Surrogate-model predictions

ML-r²SCAN+rVV10 run on orthorhombic MoO3(100)/tetragonal BaO2(001) finished: work of separation = 0.6 J/m²
ML-r²SCAN+rVV10 run on Fm-3m PbTe(111) on R-3m CaGa2As2(11-20) finished: work of separation = 0.7 J/m²
ML-r²SCAN+rVV10 run on tetragonal NbP(001)/orthorhombic LaYO3(100) (remark: this method failed a lab check: work of separation) finished: work of separation = 2.4 J/m²
ML-r²SCAN+rVV10 run on orthorhombic Ni2Si(001)/tetragonal CsAuCl3(001) (remark: this method failed a lab check: work of separation) finished: work of separation = 0.5 J/m²
ML-r²SCAN+rVV10 run on tetragonal BaNb4O6(100)/cubic MgO(100) (remark: this method failed a lab check: work of separation) finished: work of separation = 2.6 J/m²
ML-r²SCAN+rVV10 run on trigonal PdTe2(0001)/hexagonal Zn(0001) finished: work of separation = 0.8 J/m²
ML-r²SCAN+rVV10 run on orthorhombic FeB(210)/tetragonal BaNb4O6(100) finished: work of separation = 3.3 J/m²
ML-r²SCAN+rVV10 run on trigonal AgScSe2(10-10)/cubic GaP(111)B finished: work of separation = 1 J/m²
ML-r²SCAN+rVV10 run on R-3m GeSb2Te4(0001) on Pmmm KAuO2(001) finished: work of separation = 0.2 J/m²
ML-r²SCAN+rVV10 run on cubic Ag(110)/cubic ZrRu(100) finished: work of separation = 2.8 J/m²
ML-r²SCAN+rVV10 run on K(110) on a W-terminated tungsten carbide-type WC(0001) substrate (remark: this method has passed no lab check, and failed one on pairs that react) finished: work of separation = 1 J/m²
ML-r²SCAN+rVV10 run on Pnma ZrGe(001) on Cmcm TiSi2(021) finished: work of separation = 2.3 J/m²
ML-r²SCAN+rVV10 run on tetragonal Gd2BiO2(001)/cubic NiSi2(111) finished: work of separation = 2.4 J/m²
ML-r²SCAN+rVV10 run on Sr(001) on an orthorhombic perovskite-type NaTaO3(001) substrate (remark: this method failed a lab check: a work of adhesion's change between two substrates) finished: work of separation = 1.1 J/m²
ML-r²SCAN+rVV10 run on Fm-3m Rh(111) on Fm-3m RbI(110) (remark: this method failed a lab check: work of separation) finished: work of separation = 0.6 J/m²
ML-r²SCAN+rVV10 run on tetragonal NbAs(001)/cubic Au(110) finished: work of separation = 3.4 J/m²
ML-r²SCAN+rVV10 run on tetragonal FePt(100)/orthorhombic Ir2Si(001) finished: work of separation = 4 J/m²
ML-r²SCAN+rVV10 run on Y(0001) on Ta-ended Ta2AlC(0001) (211 MAX structure) (remark: this method has passed no lab check, and failed one on pairs that react) finished: work of separation = 3.4 J/m²
ML-r²SCAN+rVV10 run on P63/mcm Ti5Si3(0001) on Pnma SrH2(001) (remark: this method failed a lab check: work of separation) finished: work of separation = 1.7 J/m²
ML-r²SCAN+rVV10 run on cubic PtSn2(111)/trigonal Mg3Sb2(0001) (remark: this method failed a lab check: work of separation) finished: work of separation = 1.4 J/m²
ML-r²SCAN+rVV10 run on I41md NbAs(001) on I-42d CuPN2(110) (remark: this method failed a lab check: work of separation) finished: work of separation = 3.5 J/m²
ML-r²SCAN+rVV10 run on cubic Ca(110)/hexagonal InGaO3(11-20) (remark: this method failed a lab check: work of separation) finished: work of separation = 2.9 J/m²
ML-r²SCAN+rVV10 run on cubic ScPdSb(110)/tetragonal MgF2(100) finished: work of separation = 0.6 J/m²
ML-r²SCAN+rVV10 run on Cmcm ScSi(001) on Pm-3m VIr3(100) finished: work of separation = 4.4 J/m²
ML-r²SCAN+rVV10 run on hexagonal Co(10-11)/hexagonal Tl(0001) finished: work of separation = 2 J/m²
ML-r²SCAN+rVV10 run on cubic TbZn(111)/rhombohedral MoS2(0001) (remark: this method failed a lab check: work of separation) finished: work of separation = 2.1 J/m²
ML-r²SCAN+rVV10 run on trigonal SiTe2(0001)/orthorhombic Ba2ZnAs2(010) (remark: this method failed a lab check: work of separation) finished: work of separation = 0.7 J/m²
ML-r²SCAN+rVV10 run on orthorhombic LaRh(010)/cubic Al(111) finished: work of separation = 2.1 J/m²
ML-r²SCAN+rVV10 run on I4/mmm TiH2(112) on Fm-3m BaS(100) (remark: this method failed a lab check: work of separation) finished: work of separation = 1.2 J/m²
ML-r²SCAN+rVV10 run on orthorhombic BiInO3(110)/monoclinic NdS2(100) finished: work of separation = 0.9 J/m²
ML-r²SCAN+rVV10 run on hexagonal WN(0001)/monoclinic InTaO4(110) (remark: this method failed a lab check: work of separation) finished: work of separation = 2.3 J/m²
ML-r²SCAN+rVV10 run on hexagonal Os(0001)/hexagonal La(0001) finished: work of separation = 3.7 J/m²